ML-r2SCAN+rVV10 with HSE06 band edges gives trigonal BaMg2Sb2 (0001) on top of trigonal Ag2BaS2 (0001) a conduction offset (film less substrate) of 0.30 eV.
ML-r2SCAN+rVV10 with HSE06 band edges gives rhombohedral AlF3 (10-11) on top of rhombohedral SrZrN2 (10-14) a conduction offset (film less substrate) of 1.74 eV.
ML-r2SCAN+rVV10 with HSE06 band edges gives P63/mmc BN(0001) on Pm-3m BaSnO3(110), fit 2 a conduction offset (film less substrate) of 4.38 eV.
ML-r2SCAN+rVV10 with HSE06 band edges predicts that rhombohedral InF3 (01-12) on top of hexagonal MoSe2 (0001), coincidence cell 2 has a conduction offset (film less substrate) of -0.53 eV.
ML-r2SCAN+rVV10 with HSE06 band edges gives rhombohedral Sb2TeSe2 (0001) on top of rhombohedral CrGeTe3 (0001) a conduction offset (film less substrate) of -0.18 eV.
ML-r2SCAN+rVV10 with HSE06 band edges predicts that cubic SrTiO3 (110) on top of cubic Si (110) has a conduction offset (film less substrate) of -0.69 eV.
ML-r2SCAN+rVV10 with HSE06 band edges gives wurtzite-stannite Cu2MgSiS4 (010) on top of stannite-type Cu2CdGeTe4 (103) a conduction offset (film less substrate) of 1.62 eV.
ML-r2SCAN+rVV10 with HSE06 band edges predicts that rhombohedral GeTe (11-20) on top of monoclinic InGa3N4 (010) [wurtzite (11-20)] has a conduction offset (film less substrate) of 0.27 eV.
ML-r2SCAN+rVV10 with HSE06 band edges gives tetragonal CuGaSe2 (101) on top of B1 MgO (100) a conduction offset (film less substrate) of -3.83 eV.
ML-r2SCAN+rVV10 with HSE06 band edges gives cubic BaF2 (110) on top of orthorhombic LaYO3 (100) a conduction offset (film less substrate) of -1.01 eV.
ML-r2SCAN+rVV10 with HSE06 band edges predicts that tetragonal MgF2 (100) on top of trigonal BaZnO2 (01-12) has a conduction offset (film less substrate) of 1.76 eV.
ML-r2SCAN+rVV10 with HSE06 band edges predicts that cubic AgBr (110) on top of cubic PbSe (100) has a conduction offset (film less substrate) of 0.66 eV.
ML-r2SCAN+rVV10 with HSE06 band edges gives Pbam Bi2Al4O9(100) on P-43m Cu3NbSe4(110) a conduction offset (film less substrate) of 0.27 eV.
ML-r2SCAN+rVV10 with HSE06 band edges gives Amm2 BaTiO3(100) on Cmce Ta3I7(001) a conduction offset (film less substrate) of 1.10 eV.
ML-r2SCAN+rVV10 with HSE06 band edges gives R-3m KBiS2(10-14) on R-3m B6O(10-11) a conduction offset (film less substrate) of -1.54 eV.
ML-r2SCAN+rVV10 with HSE06 band edges gives tetragonal SnO2 (110) on top of t-HfO2 (001), coincidence cell 2 a conduction offset (film less substrate) of -3.26 eV.